Machine-learning estimates for possibly hypothetical materials (not first-principles results).

crystal  space group  system  functional  remark  result
calcium rhodium titanium oxide (CaRh2TiO6)  R3  O vacancy (V_{O}), optimal growth conditions for forming the defect  ML-r2SCAN with HSE06 band edges  further charges may be stable  formation energy with Fermi level in mid gap 2.1 eV
Bi3AsSe6  P21/m  Se vacancy (V_{Se}), optimal growth conditions for forming the defect  ML-r2SCAN+rVV10 with HSE06 band edges  further charges may be stable  formation energy with Fermi level in mid gap 0.6 eV
Ga10Si3Ge2Se5  R3m  Mg substitutional on Si (Mg_{Si}), optimal growth conditions for forming the defect  ML-r2SCAN with HSE06 band edges  further charges may be stable  formation energy with Fermi level in mid gap 1.9 eV
magnesium sulphide (MgS)  P63mc  Pb substitutional on S (Pb_{S})  an ML model of the study of a defect (r2SCAN+rVV10, against HSE06's band edges)  further charges may be stable  defect's formation energy in mid-gap, under the growth that favours it 3.5 eV
barium manganese sulfide (BaMnS3)  Pnma  F substitutional on S (F_{S}), optimal growth conditions for forming the defect  ML-r2SCAN+rVV10 with HSE06 band edges  further charges may be stable  formation energy with Fermi level in mid gap 0.7 eV
strontium lanthanum bismuth sulfide (Sr5La19Bi3S29)  P1  Sn substitutional on Bi (Sn_{Bi}), optimal growth conditions for forming the defect  ML-r2SCAN with HSE06 band edges  further charges may be stable  formation energy with Fermi level in mid gap 0.5 eV
terbium niobate (TbNbO4)  P2/c  Tb antisite on the Nb site (Tb_{Nb}), optimal growth conditions for forming the defect  ML-r2SCAN with HSE06 band edges  further charges may be stable  formation energy with Fermi level in mid gap 0.6 eV
CaZn4Te4S  Imm2  Ca vacancy (V_{Ca}), optimal growth conditions for forming the defect  ML-r2SCAN+rVV10 with HSE06 band edges  further charges may be stable  formation energy with Fermi level in mid gap 0.5 eV